Surrogate-model predictions

crystal	space group	system	functional	remark	result
wurtzite ZnO	P63mc, no. 186	Te_O–Ti_Zn center	ML-predicted HSE06	-	E_bind (positive if bound) for neutral pair from neutral constituents 0.19 eV
alpha-quartz SiO2	P3221	Ag on Si's site next to interstitial Be	surrogate HSE06	-	E_bind (positive if bound) for Fermi level at the conduction band minimum 1.68 eV
SiC	F-43m, no. 216	vacancy-assisted diffusion of substitutional Mo on Si sites, 3C, q=0	surrogate r2SCAN	-	migration barrier 5.22 eV
hexagonal La2O3	-	Hf_La–C_i center	surrogate HSE06	-	E_bind (positive if bound) for Hf_La¹⁺ + C_i²⁻ ⇌ (Hf_La–C_i)¹⁻ 1.14 eV
2H-MoS2	-	C in an interstitial position adjacent to vanadium in an interstitial position	surrogate HSE06	-	E_bind (positive if bound) for neutral pair from neutral constituents 1.97 eV
α-Al2O3	R-3c, no. 167	Si_Al–Si_Al center	ML-HSE06	-	E_bind (positive if bound) for Si_Al¹⁺ + Si_Al¹⁺ ⇌ (Si_Al–Si_Al)²⁺ -0.4 eV
cubic diamond (C)	-	B_C–Si_C center	estimated HSE06	shallow levels aren't counted	(0/1−) charge transition level below the CBM 3.64 eV
cubic BN	-	In_B–P_N center	ML-HSE06	shallow levels aren't counted	(1+/0) charge transition level above the VBM 1.2 eV
zincblende InP	-	As_In–Se_P center	ML-HSE06	-	E_bind (positive if bound) for As_In⁰ + Se_P¹⁺ ⇌ (As_In–Se_P)¹⁺ 0.59 eV
Cu2O	Pn-3m, no. 224	vanadium interstitial migration, cuprite, q=+2	ML-r2SCAN	-	migration barrier 0.74 eV
monoclinic HfO2	P21/c, no. 14	B_Hf–Lu_Hf center	ML-HSE06	shallow levels aren't counted	(1+/0) charge transition level above the VBM 0.56 eV
Ge-I	-	As_Ge–Te_Ge center	surrogate HSE06	-	E_bind (positive if bound) for As_Ge¹⁺ + Te_Ge²⁺ + 2 e⁻ ⇌ (As_Ge–Te_Ge)¹⁺ 0.29 eV